These calculated values have been blurred a little, so none is exact

baddeleyite-type HfO2, complex of a single Lu atom replacing Hf and S occupying one O site at nearest-neighbour separation
functional: approximate HSE06
remark: a level of Lu_Hf–S_O may be missing
binding energy evaluated at the conduction band's bottom: 0.1 eV

4H-SiC (P63mc), vanadium (V, which isn't a vacancy) on Si's site next to a vacancy of Si
functional: approximate hybrid DFT (HSE06)
remark: vanadium_Si–v_Si(0) can rearrange into a lower defect; vanadium_Si–v_Si can rearrange into a lower defect; v_Si can rearrange into a lower defect
binding energy (positive if they attract) (between neutral defects): 0.9 eV